Machine-learning estimates, not calculations

ML-estimated r2SCAN+rVV10 run on cubic Mo3Ga (111)/bcc Nb (110) interface finished: work of separation W_sep = 4.55 J m⁻²
ML-estimated r2SCAN+rVV10 run on cubic Pd3Sn (100)/monoclinic Ni3Sn4 (001) interface finished: work of separation W_sep = 3.59 J m⁻²
ML-estimated r2SCAN+rVV10 run on Fm-3m Cu(110) on Cmc21 Zn2PN3(100) (remark: this method failed a lab check: work of separation) finished: work of separation W_sep = 1.69 J m⁻²
ML-estimated r2SCAN+rVV10 run on hexagonal MoN (10-10)/tetragonal BaWO4 (001) interface (remark: this method failed a lab check: work of separation) finished: work of separation W_sep = 1.36 J m⁻²
ML-estimated r2SCAN+rVV10 run on rhombohedral Bi (01-12)/orthorhombic Co2Si (100) interface finished: work of separation W_sep = 2.56 J m⁻²
ML-estimated r2SCAN+rVV10 run on cubic V3Sb (100)/δ-NbN (100) interface finished: work of separation W_sep = 2.98 J m⁻²
ML-estimated r2SCAN+rVV10 run on Fddd RuAl2(001) on P63/mmc BN(0001) finished: work of separation W_sep = 0.41 J m⁻²
ML-estimated r2SCAN+rVV10 run on Fm-3m VN(100) on Pm-3m TmAu(110) finished: work of separation W_sep = 2.15 J m⁻²
ML-estimated r2SCAN+rVV10 run on Cu (001) on top of SrF2 (111) (fluorite structure) (remark: this method failed a lab check: a work of adhesion's change between two substrates) finished: work of separation W_sep = 0.49 J m⁻²
ML-estimated r2SCAN+rVV10 run on P4/mmm NbIr(101) on R-3m B(10-11) (remark: this method failed a lab check: work of separation) finished: work of separation W_sep = 4.35 J m⁻²
ML-estimated r2SCAN+rVV10 run on I4/m Zr5Te4(100) on P4/mmm MnIr(112) finished: work of separation W_sep = 2.18 J m⁻²
ML-estimated r2SCAN+rVV10 run on Fm-3m Pd(111) on Fm-3m Al(100) finished: work of separation W_sep = 4.72 J m⁻²